Compound	Symmetry	Method	Wavenumber of the highest-lying longitudinal polar phonon [1/cm]
monoclinic AgCaBe2(BO3)2F	Cc, no. 9	ML-r2SCAN	1432